A fitted model's guesses for possibly hypothetical materials (not simulated directly)

Sc2Zn5In5Cu3Ni9Te6 (P-1, No. 2) / ML-DFT (r2SCAN) / phonon free energy at 200 K -0.4 meV atom⁻¹
HfTiBi2O7 (C2/c, No. 15) / ML-DFT-PBEsol / intensity of the strongest infrared line 2229 km/mol
La2AlGe (P-31m) / ML-DFT (r2SCAN) / Im ε_inter at ħω = 1.25 eV 19.9
SnZrZn4 (Fd-3m, No. 227) / ML-DFT (r2SCAN) / Im ε_inter at ħω = 0.5 eV 65
CdSn3Hg4S8 (P3m1, No. 156), at 300 kelvin / ML-DFT (r2SCAN) / isochoric volumetric heat capacity 1.51 MJ/(m³ K)
In2FeTe4WS2 (P-1, No. 2) / ML-rev-vdW-DF2 / calculated density 6.32 g/cm^3
CoMg(SeO4)2 (P21/c, No. 14), (001) face / ML-DFT (r2SCAN) / energy of occupied surface states above the valence band maximum 0.408 eV
P63/m Si3N4(10-10) on Pnma TiSi(001) / ML-r²SCAN+rVV10 / shortest interatomic distance across the interface 1.91 Å
ZnBaS2 (I-42d) / ML-DFT (r2SCAN) / estimated V(∂Eg^dir/∂V) 2.60 eV
Sc2Zn5Ga (Cmcm, No. 63) / ML-DFT (r2SCAN) / visible light transmittance of a 10 nm film 30.0 %
Sb4N3I11 (P-421c, No. 114) / ML-r²SCAN+rVV10 / electron effective mass me* along the c direction 1.49 m0
V5Mo (Cmmm) / ML-DFT (r2SCAN) / Curie–Weiss temperature -51 K
Sr2Zn12Ag4Pt3 (Pmmn, No. 59) / ML-DFT (r2SCAN) / Im ε_inter at ħω = 1.5 eV 22.0
lead aluminate (Ama2, No. 40) / ML-r²SCAN + SOC / SOC-corrected r2SCAN band gap 4.21 eV
C18H17ClFRhOS (P21, No. 4) / ML-r²SCAN+rVV10 shifted to the HSE06 gap / νd 15.2
HfTaCP (R3m, No. 160) / ML-DFT (r2SCAN) / lowest plasmon energy 22.0 eV